Learned estimates of DFT results for materials that may not exist (not calculations).

According to ML-r²SCAN, AuRh4Pd2 (C2/m) has an elastic shear modulus of 81 GPa.
At the ML-r2SCAN+rVV10 with HSE06 band edges level, a Li(110) coating on GaPO4(01−12) (berlinite type) shows an n-type barrier height of 1.48 eV.
According to ML-r²SCAN, κ-Mo4Hf9As has a plasma frequency ωp of 1.77 eV.
According to ML-r2SCAN with HSE06 band edges, a sulfur vacancy in CeTl2P2S7 (P2_1/c) (remark: further charges may be stable) has an acceptor ionization energy (0/-) of 2.27 eV.
At the ML-r²SCAN level, K2SiF6 (Fm-3m) (remark: without LO-TO splitting) shows a highest phonon wavenumber at q = 0 (without LO–TO splitting) of 734 cm^-1.
At the ML-r²SCAN level, an isolated Au solute atom in Zr (P6/mmm) shows an E_sol relative to the pure solute element of -0.76 eV.
At the ML-r²SCAN level, the (100) surface of BiGaCrO6 (P42nm) shows a surface energy γ of 0.83 J/m².
According to ML-r2SCAN with HSE06 band edges, a Ta5Si3/CdTe(001) Schottky junction (remark: this method failed a lab check) has an n-type barrier height of 0.44 eV.
At the ML-r²SCAN level, Ti3NbMnS8 (R-3m) shows a bulk modulus B of 60 GPa.
According to ML-OFR2, AuIrBi3CoBa (Pnma) has an estimated bandgap of 0.00 eV.
According to ML-r2SCAN with HSE06 band edges, NbGe2 on GaP(001) (remark: this method failed a lab check) has an n-type barrier height of 1.18 eV.
At the ML-r²SCAN level, Au6In3Mg12HfY5 (P-3) shows a heat of formation of -0.53 eV per atom.
At the ML-r2SCAN with HSE06 band edges level, chlorine substituting for oxygen in Y2Si2O7 (P2_1/c) (in the growth that favours it most) (remark: further charges may be stable) shows a defect formation energy with EF halfway between the VBM and CBM of 1.38 eV.
According to ML-r2SCAN with HSE06 band edges, Pb on Bi's site in BiScO3 (C2/c) (in the growth that favours it most) (remark: further charges may be stable) has a defect formation energy with EF halfway between the VBM and CBM of 0.15 eV.
At the ML-r2SCAN+rVV10 level, CrSb(0001)/AgScO2(01-12) (remark: this method failed a lab check) shows a work of separation W_sep of 1.76 J/m².
According to ML-r²SCAN, SnCuRu2Sc4 (P2/c) has an elastic shear modulus of 43.9 GPa.